{"compound": "technetium silver tungsten fluoride (Tc₃Ag₁₂WF₂₈)", "space_group": "Cm, #8", "system": "(010) facet", "method": "ML-RPBE", "C adsorption energy (RPBE) [eV]": 4.09}
{"compound": "Al₂B₃MoSi₃W₁₀", "space_group": "Amm2, #38", "system": "(111) facet", "method": "an ML model of the study of adsorption in HSE06 (starting from r2SCAN's structures)", "CO adsorption energy (HSE06) [eV]": -2.16}
{"compound": "C28H40N2", "space_group": "P-1", "system": "(011) surface", "method": "an ML model of the study of adsorption in HSE06 (starting from r2SCAN's structures)", "ΔE_H* (HSE06) [eV]": 0.51}
{"compound": "ZnGeSe3", "space_group": "R-3", "system": "(0001) surface", "method": "an ML model of the study of adsorption in HSE06+D4 (starting from r2SCAN's structures)", "ΔE_ads(OH) at the HSE06-D4 level [eV]": 1.73}
{"compound": "magnesium boride (Mg₃B)", "space_group": "I4̄, #82", "system": "(101) facet", "method": "ML-DFT-r2SCAN", "energy of adsorption of H₂O (r²SCAN meta-GGA) [eV]": -0.75}
{"compound": "AlIr₂O₁₂TiV₂", "space_group": "I4/mmm, #139", "system": "(101) facet", "method": "ML-DFT-r2SCAN", "r2SCAN-calculated hydrogen adsorption energy ΔE_H [eV]": -1.37}
{"compound": "technetium hydride (TcH)", "space_group": "R3̄m, #166", "system": "(0001) facet", "method": "an ML model of the study of adsorption in HSE06 (starting from r2SCAN's structures)", "OH adsorption energy (HSE06) [eV]": -0.07}
{"compound": "titanium vanadium selenide (Ti₄VSe₈)", "space_group": "C2/m, #12", "system": "(100) facet", "method": "ML-DFT-r2SCAN", "energy of adsorption of H₂O (r²SCAN meta-GGA) [eV]": -0.81}
{"compound": "PtTaOs", "space_group": "P4/nmm", "system": "(001) surface", "method": "ML-RPBE", "energy of adsorption of CO (GGA-RPBE) [eV]": -1.03}
{"compound": "copper silicide (CuSi)", "space_group": "Immm, #71", "system": "(011) facet", "method": "an ML model of the study of adsorption in HSE06+D4 (starting from r2SCAN's structures)", "HSE06+D4 adsorption energy of nitrogen [eV]": 0.09}
{"compound": "CoCu₂Ga₅GeRh₃", "space_group": "P3̄m1, #164", "system": "(112̄0) facet", "method": "ML-RPBE", "H adsorption energy (RPBE) [eV]": -0.08}
{"compound": "Cr-Co compound Cr₅Co₆", "space_group": "Cmmm, #65", "system": "(131) facet", "method": "ML-RPBE", "H adsorption energy (RPBE) [eV]": -0.70}